Surrogate-model predictions

Calculations on Im-3m Ir3Ge7(110) grown on Fm-3m Pt(110) with ML-predicted r²SCAN+rVV10 yield an ideal work of separation of 3.73 J m-2.